Machine-learning estimates, not calculations

- KLaTe2(10-14) with a ZnSe(110) overlayer: ML-predicted r2SCAN+rVV10 work of separation 0.29 J/m²
- Pm-3m NbO(100) on Fddd TiSi2(010): ML-predicted r2SCAN+rVV10 work of separation 3.24 J/m²
- NaTmS2(10-14) with a HfMo2(110) overlayer: ML-predicted r2SCAN+rVV10 (remark: this method failed a lab check: work of separation) work of separation 1.97 J/m²
- AgScO2(01-12) with a V3B4(110) overlayer: ML-predicted r2SCAN+rVV10 (remark: this method failed a lab check: work of separation) work of separation 2.04 J/m²
- P63/mmc La(0001) on P63mc AlN(0001)B: ML-predicted r2SCAN+rVV10 (remark: this method failed a lab check: work of separation) work of separation 2.53 J/m²
- Ta5N6(10-10) with a HoRh(100) overlayer: ML-predicted r2SCAN+rVV10 work of separation 4.2 J/m²
- La4Ti3O12(01-12) with a Ti3Al(10-10) overlayer: ML-predicted r2SCAN+rVV10 (remark: this method failed a lab check: work of separation) work of separation 2.18 J/m²
- CaMg2As2(10-11) with a NiSi(001) overlayer: ML-predicted r2SCAN+rVV10 (remark: this method failed a lab check: work of separation) work of separation 1.23 J/m²
- GdAlO3(100) with a Gd2Ti2O7(110) overlayer: ML-predicted r2SCAN+rVV10 work of separation 1.33 J/m²
- P63/mmc Ru(10-10) on P-3m1 Sb2Te(0001): ML-predicted r2SCAN+rVV10 work of separation 2.71 J/m²
- Pnma Cr3C(011) on Pnma CaTiO3(001): ML-predicted r2SCAN+rVV10 (remark: this method failed a lab check: work of separation) work of separation 2.37 J/m²
- VN(100) with a TaN(10-10) [P-6m2] overlayer: ML-predicted r2SCAN+rVV10 work of separation 3.18 J/m²
- Pm-3m KHgF3(110) on I-42d CuGaSe2(110): ML-predicted r2SCAN+rVV10 work of separation 1.07 J/m²
- Ir(001) on top of Mo2C(101): ML-predicted r2SCAN+rVV10 (remark: this method has passed no lab check, and failed one on pairs that react) work of separation 5.05 J/m²
- P63/mmc V2GaC(0001) on Im-3m Ta(110): ML-predicted r2SCAN+rVV10 work of separation 5.39 J/m²
- WN(10-10) with an Ag(100) overlayer: ML-predicted r2SCAN+rVV10 work of separation 1.38 J/m²